Tl9NdTe6 (I4/m)
functional: ML-DFT-HSE06
remark: 4f levels left out
predicted energy gap: 0.74 eV

Fm-3m PbSe(110) grown on F-43m TiNiSn(110)
functional: ML-r2SCAN+rVV10
remark: this method failed a lab check
W_sep: 2.17 J/m^2

PrInO3 (Pnma), Sb on O's site, in the growth that favours it most
functional: ML-r2SCAN with HSE06 band edges
remark: further charges may be stable
midgap formation energy: 4.75 eV

palladium(IV) oxide (PdO2) (#12), T = 300 K
functional: ML-r2SCAN+rVV10
isotopically pure κph: 101 W m-1 K-1

ScB3S6 (P21/c), (011) surface, from the bulk band edges
functional: ML-DFT-HSE06
ionization energy: 6.83 eV

(010) Er2Mo3O10(SeO3)2·H2O surface (#11)
functional: ML-DFT-r2SCAN
specific surface energy: 0.37 J/m^2

CdS(0001)–ScGa2 interface
functional: ML-DFT-r2SCAN
γ_int: -0.61 J/m^2

CsPb30Te30Br (#148)
functional: ML-HSEsol
predicted energy gap: 0.92 eV

Pnma SnS(100) on P4/nmm BaHCl(001)
functional: ML-r2SCAN+rVV10 with HSE06 band edges
valence-band edge of SnS above that of BaHCl: 1.63 eV

amorphous 60ZrO2·40TeO2
functional: ML-r2SCAN with HSE06's shift
remark: a learned potential made the glass; this method failed a lab check
predicted E_Tauc: 3.98 eV

Bi3W3O11 (#201)
functional: ML-DFT-r2SCAN
formation enthalpy: -1.82 eV atom⁻¹

Fm-3m YN(100) grown on I-42d SiO2(001), coincidence cell 3
functional: ML-r2SCAN+rVV10 with HSE06 band edges
valence-band edge of YN above that of SiO2: 3.44 eV

Tl3YSb2S6 (#12)
functional: ML-r2SCAN+rVV10
mh*: 0.45 m_0

Cmcm NbSi(010)/Cmc21 Sr2Nb2O7(010), coincidence cell 2
functional: ML-r2SCAN+rVV10 with HSE06 band edges
remark: this method failed a lab check
n-type barrier height: 0.04 eV

fcc cobalt metal, Ni in dilute solid solution
functional: ML-DFT-r2SCAN
dissolution energy from the elemental solute: 0.11 eV

Fm-3m PbS(100) grown on Pnma Ba3GeO(010), coincidence cell 2
functional: ML-r2SCAN+rVV10 with HSE06 band edges
valence-band edge of PbS above that of Ba3GeO: -0.90 eV

Ca5Al5HgAs3S9 (#160), T = 300 K
functional: ML-DFT-r2SCAN
isotopically pure κph: 2.72 W m-1 K-1

Sr6Si8Ge (#31)
functional: ML-DFT-HSE06
predicted energy gap: 0.92 eV

amorphous Si26C74 (ρ = 2.982 g/cm³)
functional: ML-r2SCAN+rVV10
remark: a learned potential made the glass
Young modulus: 350 GPa

magnesium gallium oxide (MgGa2O4) (#62), neutral v_Mg, μ_Mg at the Mg-rich limit
functional: ML-DFT-r2SCAN
formation energy: 8.24 eV

P4/nmm BiOF(001) grown on F-43m ZnS(110)
functional: ML-r2SCAN+rVV10 with HSE06 band edges
valence-band edge of BiOF above that of ZnS: -2.04 eV

CuHf6O13 (P-1)
functional: ML-DFT-r2SCAN
predicted energy gap: 1.26 eV

junction between SrHfO3 and KNbO3, coherently strained to (001)-oriented Sr0.5Ca0.5SnO3
functional: an ML model of a dielectric-dependent hybrid with spin–orbit coupling
remark: this method failed a lab check
conduction-band edge of KNbO3 above that of SrHfO3: -3.01 eV

NbO2I bilayer
functional: ML-r2SCAN+rVV10
remark: this method failed a lab check
work of separation W_sep: 0.267 J/m^2